Read every value below as a machine-learned estimate of what the stated method would give, not as a calculation or measurement. Some random noise has been added.

The surrogate r2SCAN data give the segregation energy (energy change on moving the dopant from inside the semiconductor to its most stable interface site) for a single N interstitial at the interface between RhSn2 and Si(001) (remark: an idealized interface) as -2.2 eV.
The surrogate HSE06 pair binding energy for Br substituting for F paired with the Nb_Ca substitutional defect at nearest-neighbour distance in CaF2 (remark: all defects neutral) is 0.2 eV.
For Cu2O (Pn-3m) containing an interstitial Li atom and Mn at an interstitial site as nearest neighbours, surrogate HSE06 gives the binding energy (neutral pair relative to its separate neutral parts, positive if bound) as 1.6 eV.
Density functional theory with surrogate r2SCAN+rVV10 puts the work of adhesion (energy per area to part the interface into relaxed surfaces, leaving the impurity where the energy is lower) for the Na(110)/Si-ended CoSi(111) (FeSi structure) junction incorporating C impurities at 1.1e15 cm⁻² (remark: this method has passed no lab check, and failed one on pairs that react) at 1.1 J/m2.
At the surrogate r2SCAN level, the dopant segregation energy for H at an interstitial site where Ti3Pt5 meets Si(111) (remark: an idealized interface) is -0.61 eV.
In the surrogate HSE06 description of the Re-on-Ge substitution and an interstitial S atom in adjacent positions in the Ge (Fd-3m) lattice, the neutral binding energy (referenced to the two isolated neutral defects, positive if pairing is favoured) is 1.7 eV.
Modelling an interstitial Ru atom at the plane of contact between HfGe (FeB type) and Si(001) (remark: an idealized interface) with surrogate r2SCAN, one finds that the segregation energy (negative when the best interface site is more stable than a site inside the semiconductor) is about -1.5 eV.
The predicted relaxed work of adhesion for Cu(111) deposited over B at a dose of 2.7e14 cm^-2 on Nb-ended aluminium diboride-type NbB2(0001) (remark: not checked against measurements), using surrogate r2SCAN, is 3.94 J/m2.
In surrogate HSE06, the defect-defect binding energy associated with an adsorbed S atom and C on the Se sublattice in adjacent positions in the monolayer WSe2 lattice (remark: all defects neutral) is about 2.0 eV.
In the case of a film of Sn(100) on delafossite-type PdCoO2(01-12) with 7.7 F atoms per square nanometre at the interface (remark: this method has passed no lab check, and failed one on pairs that react), the film-substrate work of separation (including relaxation, with the impurity remaining on the surface where it is more stable) from surrogate r2SCAN+rVV10 is 1.27 J/m².
Question: For Bi on the O sublattice as a nearest neighbour of the Au-on-Y substitution in bixbyite Y2O3, what is the pairing energy (isolated neutral defects minus neutral pair, positive if bound) in surrogate HSE06? Answer: 3.42 eV.
With the surrogate HSE06 functional, the neutral complex binding energy for the 1NN complex of Bi occupying one B site with Zr at an interstitial site in BAs works out to -0.2 eV.
Our surrogate HSE06 estimate of the binding energy for an interstitial vanadium atom in the first coordination shell of Mn at an interstitial site in SiGe (remark: all defects neutral) is 1.39 eV.
The defect-pair binding energy (all species neutral, positive for attraction) that surrogate HSE06 assigns to germanium containing the F_i defect and the Zr_i defect as nearest neighbours is 1.5 eV.
The surrogate r2SCAN prediction for the work of adhesion (energy per area to part the interface into relaxed surfaces, leaving the impurity where the energy is lower) of NiAl(110) deposited over 2.0e14 atoms/cm² of B on CoSi2(111) (fluorite structure) (remark: not checked against measurements) is 2.1 J/m2.
For the neutral complex binding energy of one In atom in place of a host Zr atom immediately neighbouring the Cr_i defect in ZrO2 (P21/c), surrogate HSE06 yields 4.7 eV.
For a system consisting of the Au_i defect at the Ge(001) face beneath a layer of ScSb (relaxed from COD 1527139) (remark: an idealized interface), the surrogate r2SCAN segregation energy (energy change on moving the dopant from inside the semiconductor to its most stable interface site) is -2.4 eV.
